A fitted model's guesses for known or invented materials:

C6H16ClP in P31c, #159 by ML-r2SCAN+rVV10 -> estimated band gap 5.63 eV
Zr2Ag3Al2 in Cmmm, #65 by ML-r2SCAN -> bulk elastic modulus 109 GPa
Tl3V3CrSbO16 in P-1, #2 by ML-r2SCAN+U -> rigidity modulus 34.4 GPa
Mg16Se13S3 in P63/mmc, #194, (0001) slab by ML-r2SCAN -> valence band maximum below the vacuum level 5.84 eV
Sm2ErScP4 in P2/m, #10, single Er ↔ Sc site swap, charge: 0 by ML-r2SCAN -> formation energy of a pair of neighbouring anti-site defects -0.04 eV
Bi51Se in R3 by ML-HSE06 -> formation enthalpy 0.01 eV per atom
Sr2CuIO6 in I4/m by ML-r2SCAN -> bulk elastic modulus 118 GPa
NaSm(CO3)2 in C2/c by ML-r2SCAN+rVV10 -> formation enthalpy -2.32 eV per atom